Estimated by a model fitted to DFT

Formula  Symmetry  Case  Functional  Result
4H-silicon carbide  -  (Pt_Si–As_C) defect complex  surrogate HSE06  pair binding energy for As_C^+1 + Pt_Si^-1 -> (As_C-Pt_Si)^0 (isolated defects minus complex) 1.03 eV
wurtzite AlN  P63mc  Sc on Al's site next to W on Al's site  surrogate HSE06  pair binding energy for Sc_Al^0 + W_Al^-2 -> (Sc_Al-W_Al)^-2 (isolated defects minus complex) 0.47 eV
monoclinic hafnium oxide  P2_1/c, no. 14  vanadium at an interstitial site complexed with calcium at the hafnium position  ML-estimated HSE06  pair binding energy for Ca_Hf^-2 + vanadium_i^+1 -> (Ca_Hf-vanadium_i)^-1 (isolated defects minus complex) 0.95 eV
alpha-alumina  R-3c, no. 167  (Cu_i–Hf_Al) defect complex  surrogate HSE06  pair binding energy for neutral pair from neutral constituents (isolated defects minus complex) 2.36 eV
rhombohedral LaAlO3  R-3c  Be on La's site next to Ge on Al's site  surrogate HSE06  pair binding energy for Be_La^0 + Ge_Al^+1 -> (Be_La-Ge_Al)^+1 (isolated defects minus complex) 0.15 eV
β-gallium oxide  -  (W_Ga–Ca_Ga) defect complex  estimated HSE06  pair binding energy for Ca_Ga^-1 + W_Ga^+2 -> (Ca_Ga-W_Ga)^+1 (isolated defects minus complex) 0.91 eV
gallium nitride (GaN)  -  (Cu_i–Y_Ga) defect complex  estimated HSE06  pair binding energy for neutral pair from neutral constituents (isolated defects minus complex) 0.28 eV
β-silicon nitride  -  (Ta_Si–As_N) defect complex  surrogate HSE06  pair binding energy for As_N^+1 + Ta_Si^+1 -> (As_N-Ta_Si)^+2 (isolated defects minus complex) -0.26 eV